Properties predicted by machine learning.

We ran ML-r²SCAN+rVV10 on In₅Sn₃Te₁₅Pb₂ [#4] and found that its hole mass is 1.94 m_e.
We ran ML-r²SCAN+U on TlCoWO4 [Pnma] and found that its hole mass is 5.7 m_e.
We ran ML-HSE06 with spin-orbit coupling where it matters, averaged at 300 K on Li₄Ca₂Mg₃Ag₆Cl₂₀ [#135] (carriers: holes) and found that its mean hole mass in HSE06 is 1.64 mₑ.
We ran ML-r²SCAN on Cs2Sr3Nb4O18 [Pmm2] and found that its hole mass is 5.1 m_e.
When TlBiIn2Cl6 [R-3] is calculated with ML-r²SCAN+rVV10, the hole mass is 1.80 m_e.
We ran ML-r²SCAN on Sr₃Ti₆O₉N₄ [#143] and found that its hole mass is 3.6 m_e.
When CdV₂O₄ [#57] is calculated with ML-r²SCAN+U, the hole mass is 4.7 m_e.
When Zn₁₆Hf₇MoO₃₂ [#12] is calculated with ML-r²SCAN, the hole mass is 15.5 m_e.
We ran ML-r²SCAN+U on Ba₂Cu₂NiF₁₂ [#2] and found that its hole mass is 6.7 m_e.
When double perovskite Ca₂LuTaO₆ is calculated with ML-r²SCAN, the hole mass is 3.9 m_e.
We ran ML-r²SCAN+rVV10 on C₆H₁₀BCl₄N₃O₂ [#4] and found that its hole mass is 10.0 m_e.
When Rb₂Sc₂NpSe₆ [#12] is calculated with ML-r²SCAN+rVV10, the hole mass is 4.3 m_e.
We ran ML-r²SCAN on Ca3TaAsH8 [Cm] and found that its hole mass is 0.95 m_e.
We ran ML-r²SCAN on Cs₂Pt(CN)₄Cl₂ [#15] and found that its hole mass is 6.0 m_e.
When TbCuO₃ [#185] is calculated with ML-r²SCAN+U, the hole mass is 3.9 m_e.
When TiCdAg₂HgSe₅ [#1] is calculated with ML-r²SCAN, the hole mass is 1.11 m_e.
When actinium oxybromide [#129] is calculated with ML-r²SCAN, the hole mass is 1.97 m_e.
When Cs₂AgScCl₆ [#225] is calculated with ML-r²SCAN+rVV10, the hole mass is 1.29 m_e.
When SrAcAlTeS₃ [#14] is calculated with ML-r²SCAN+rVV10, the hole mass is 0.69 m_e.
When Li₄La₂SrBi₄ [#71] is calculated with ML-r²SCAN+rVV10, the hole mass is 0.265 m_e.
We ran ML-r²SCAN on Ba₃MgGe₂O₈ [#166] and found that its hole mass is 3.9 m_e.
When K₅Mg₃Zn₂Co₅Cl₂₅ [#26] is calculated with ML-r²SCAN+U, the hole mass is 10.5 m_e.
We ran ML-r²SCAN+rVV10 on GaSeBr₇ [#7] and found that its hole mass is 5.4 m_e.
When CaYO2Cl [C2/m] is calculated with ML-r²SCAN, averaged at 300 K, over all directions, the mean hole mass is 4.6 mₑ.
We ran ML-r²SCAN on HgSb [#61] and found that its hole mass is 0.231 m_e.
When K₃In₃Cu₂P₄Se₄ [#160] is calculated with ML-r²SCAN+rVV10, the hole mass is 0.78 m_e.
We ran ML-r²SCAN+rVV10 on C7H10F6O3 [P21] and found that its hole mass is 12.2 m_e.
When thio-LISICON Li₄GeS₄ is calculated with ML-r²SCAN, the hole mass is 1.42 m_e.
When Y₂Zn₂Se₅ [#31] is calculated with ML-HSE06 with spin-orbit coupling where it matters, averaged at 300 K, over all directions, the mean hole mass in HSE06 is 0.66 mₑ.
When Sr₃BO₆ [#36] is calculated with ML-r²SCAN, the hole mass is 4.4 m_e.
When DyHf₇Ag₂₁O₂₆ [#157] is calculated with ML-r²SCAN, the hole mass is 3.7 m_e.
We ran ML-r²SCAN+U+rVV10 on CsAgMnBr₄ [#11] and found that its hole mass is 1.95 m_e.